A (100) slab of nickel mercury palladium chloride (NiHg$_4$PdCl$_8$) [P4/mbm] (from the bulk band edges) was studied in ML-r2SCAN+rVV10, where its ionisation energy equals 6.38 eV.
Within ML-r2SCAN, the (100) surface of K2Be(TeO4)2·2H2O [P21/c] (from the bulk band edges) is found to have an ionisation energy of 6.54 eV.
A (010) slab of sodium bismuth oxide (Na$_5$BiO$_4$) [P2$_1$/c] (from the bulk band edges) was studied in ML-HSE06, where its ionisation energy equals 4.38 eV.
Within ML-r2SCAN+U+rVV10, the (001) surface of Cs8MnPb3F32 [P2/c] (from the bulk band edges) is found to have an ionisation energy of 8.38 eV.
A (10$\bar{1}$) slab of gallium tantalum oxide (GaTa$_3$O$_9$) [P2$_1$/m] (from the bulk band edges) was studied in ML-HSE06, where its ionisation energy equals 8.45 eV.
Within ML-HSE06, a (010) slab of calcium tin tantalum oxide (CaSn$_3$Ta$_2$O$_{12}$) [C2/c] (from the bulk band edges) is found to have an ionisation energy of 8.33 eV.
Within ML-r2SCAN+U, a (001) slab of yttrium gallium fluoride (Y$_2$GaF$_8$) [C2/m] (from the bulk band edges) is found to have an ionisation energy of 6.64 eV.
Within ML-r2SCAN+rVV10, a (01$\bar{1}$) slab of zirconium niobium chloride (ZrNb$_2$Cl$_6$) [P$\bar{1}$] (from the bulk band edges) is found to have an ionisation energy of 4.89 eV.
Within ML-HSE06, the (10$\bar{1}$) Ca$_6$Lu$_3$TaNb$_2$O$_{18}$ surface [P2$_1$/c] (from the bulk band edges) is found to have an ionisation energy of 6.98 eV.
the (10$\bar{2}$) Sr$_2$Ni$_2$IF$_7$ surface [P2$_1$/m] (from the bulk band edges) was studied in ML-r2SCAN+U, where its ionisation energy equals 6.00 eV.
Within ML-HSE06, a (10$\bar{1}$1) slab of molybdenum trioxide (MoO$_3$) [R$\bar{3}$c] (from the bulk band edges) is found to have an ionisation energy of 9.37 eV.
Within ML-r2SCAN, the (10$\bar{1}$) YMoBO$_6$ surface [P2$_1$] (from the bulk band edges) is found to have an ionisation energy of 8.35 eV.
The (10-12) surface of Ca2Cu2S3 [P63/mmc] (from the bulk band edges) was studied in ML-HSE06, where its ionisation energy equals 4.42 eV.
The (001) surface plane of GaHV2O7 [P21/c] (from the bulk band edges) was studied in ML-r2SCAN+U, where its ionisation energy equals 8.48 eV.
Within ML-HSE06, a (001) slab of potassium niobium oxide (K$_5$NbO$_5$) [Cmmm] (from the bulk band edges) is found to have an ionisation energy of 2.66 eV.
Within ML-r2SCAN+rVV10, the (100) surface of Ba2Mg2P3 [C2/m] (from the bulk band edges) is found to have an ionisation energy of 1.82 eV.
Within ML-r2SCAN+rVV10, the (0001) surface of Cd3Ga12Sb12Mo4Se5S6 [R3m] (from the bulk band edges) is found to have an ionisation energy of 4.89 eV.
Within ML-r2SCAN, a (11$\bar{2}$0) slab of silver erbium oxide (AgErO$_2$) [R$\bar{3}$m] (from the bulk band edges) (remark: 4f levels left out) is found to have an ionisation energy of 4.72 eV.
the (001) β-barium orthotitanate surface (from the bulk band edges) was studied in ML-r2SCAN, where its ionisation energy equals 4.36 eV.
The (211) surface of Ag5CrF8 [Pnnm] (from the bulk band edges) was studied in ML-HSE06, where its ionisation energy equals 7.14 eV.
The (11-1) surface of Mg2P2O7 [C2/m] (from the bulk band edges) was studied in ML-r2SCAN, where its ionisation energy equals 8.87 eV.
Within ML-HSE06, the (210) V$_5$FeCuNi$_{10}$O$_{21}$ surface [Pnma] (from the bulk band edges) is found to have an ionisation energy of 5.05 eV.
Within ML-HSE06, the (110) Rb$_2$Ag(SCP)$_3$ surface [P2$_1$/c] (from the bulk band edges) is found to have an ionisation energy of 5.29 eV.
Within ML-r2SCAN+U, a (101) slab of strontium titanium oxide (SrTi$_3$O$_8$) [C2/m] (from the bulk band edges) is found to have an ionisation energy of 6.81 eV.
Within ML-HSE06, a (0001) slab of barium cerium chromium sulfide (Ba$_3$CeCrS$_6$) [R$\bar{3}$c] (from the bulk band edges) is found to have an ionisation energy of 4.37 eV.
the (110) Mg$_2$AsN$_3$ surface [Cmc2$_1$] (from the bulk band edges) was studied in ML-r2SCAN, where its ionisation energy equals 5.86 eV.
Within ML-r2SCAN, the (10$\bar{1}$7) AlSiS surface [R$\bar{3}$m] (from the bulk band edges) is found to have an ionisation energy of 5.08 eV.
the (210) NaSbV$_2$O$_8$ surface [Pnma] (from the bulk band edges) was studied in ML-r2SCAN, where its ionisation energy equals 8.57 eV.
A (001) slab of lanthanum hafnate (La$_2$Hf$_2$O$_7$) [P2$_1$] (from the bulk band edges) was studied in ML-HSE06, where its ionisation energy equals 6.95 eV.
The (001) surface of SrCu2S2 [Pnma] (from the bulk band edges) was studied in ML-r2SCAN, where its ionisation energy equals 3.76 eV.
Within ML-r2SCAN+U, the (100) MgFe(SiO$_3$)$_2$ surface [P$\bar{1}$] (from the bulk band edges) is found to have an ionisation energy of 4.93 eV.
the (100) Ag$_2$SiSe$_2$S surface [P$\bar{1}$] (from the bulk band edges) was studied in ML-r2SCAN+rVV10, where its ionisation energy equals 5.61 eV.